Estimated by a model fitted to DFT

With ML-r2SCAN+rVV10, we obtain for a Pd (111) [Fm-3m]/MgF2 (100) [P42/mnm] stack (remark: this method failed a lab check: work of separation) a work of separation of 0.46 J/m². With ML-r2SCAN+rVV10, we obtain for a PdGa (110) [P213]/PtCoO2 (0001) [R-3m] stack a work of separation of 4.84 J/m². Calculations on RuAl(110) on CeO2(111) (fluorite structure) with ML-r2SCAN+rVV10 (remark: this method failed a lab check: a work of adhesion's change between two substrates) yield a work of separation of 2.02 J/m². With ML-r2SCAN+rVV10, we obtain for a Pt2Ge3 (001) [Pnma]/CaWO4 (101) [I41/a] stack (remark: this method failed a lab check: work of separation) a work of separation of 0.6 J/m². Calculations on a Mo (100) [Im-3m]/KH (110) [Fm-3m] stack with ML-r2SCAN+rVV10 (remark: this method failed a lab check: work of separation) yield a work of separation of 1.12 J/m². Calculations on a Co2MnSi (110) [Fm-3m]/PtSn2 (110) [Fm-3m] stack with ML-r2SCAN+rVV10 yield a work of separation of 2.46 J/m². With ML-r2SCAN+rVV10, we obtain for Pm-3m YMg(111) on Pnma ZrPtGe(100) a work of separation of 2.97 J/m². With ML-r2SCAN+rVV10, we obtain for Pnma SrCO3(100) on Cmcm Ca3VN3(010) a work of separation of 0.97 J/m². Calculations on a K2PdCl4 (100) [P4/mmm]/ZnSe (111)B [F-43m] stack with ML-r2SCAN+rVV10 yield a work of separation of 0.47 J/m². Calculations on a Sn (100)/HfGeO4 (112) stack with ML-r2SCAN+rVV10 (remark: this method failed a lab check: a work of adhesion's change between two substrates) yield a work of separation of 1.09 J/m². With ML-r2SCAN+rVV10, we obtain for an Au (111)/TiSi (110) stack (remark: this method has passed no lab check, and failed one on pairs that react) a work of separation of 2.5 J/m². With ML-r2SCAN+rVV10, we obtain for a ZrMo2 (111) [Fd-3m]/CrB4 (001) [Pnnm] stack a work of separation of 5.5 J/m². Calculations on a V2B3 (111) [Cmcm]/Bi2Se3 (0001) [R-3m] stack with ML-r2SCAN+rVV10 (remark: this method failed a lab check: work of separation) yield a work of separation of 0.75 J/m². Calculations on a Pd2B (101) [Pnnm]/Pd3B (001) [Pnma] stack with ML-r2SCAN+rVV10 yield a work of separation of 2.84 J/m². Calculations on a Cu (100) [Fm-3m]/NiSi (011) [Pnma] stack with ML-r2SCAN+rVV10 yield a work of separation of 3.02 J/m². Calculations on a BN (0001) [P63/mmc]/ZnTe (110) [F-43m] stack with ML-r2SCAN+rVV10 yield a work of separation of 0.24 J/m². With ML-r2SCAN+rVV10, we obtain for an YGe3 (001) [Cmcm]/Ni (110) [Fm-3m] stack a work of separation of 3.46 J/m². With ML-r2SCAN+rVV10, we obtain for a Mo3Ga (100) [Pm-3n]/Pa (101) [I4/mmm] stack a work of separation of 4.62 J/m². Calculations on a LaRu2 (110) [Fd-3m]/TiAl3 (112) [I4/mmm] stack with ML-r2SCAN+rVV10 yield a work of separation of 3.56 J/m². With ML-r2SCAN+rVV10, we obtain for a SrCO3 (101) [Pnma]/HfO2 (100) [Pca21] stack a work of separation of 1.2 J/m². With ML-r2SCAN+rVV10, we obtain for Im-3m Mo(111) on R-3m RbPrSe2(0001) (remark: this method failed a lab check: work of separation) a work of separation of 0.55 J/m². With ML-r2SCAN+rVV10, we obtain for an AuSn4 (110) [Ccce]/Nb (100) [Im-3m] stack a work of separation of 3.28 J/m². With ML-r2SCAN+rVV10, we obtain for a Bi (0001)/Co-terminated CoSi (111) stack (remark: this method has passed no lab check, and failed one on pairs that react) a work of separation of 0.99 J/m². With ML-r2SCAN+rVV10, we obtain for Pm-3m YMg(111) on Pm-3m MgAu(111) a work of separation of 2.89 J/m².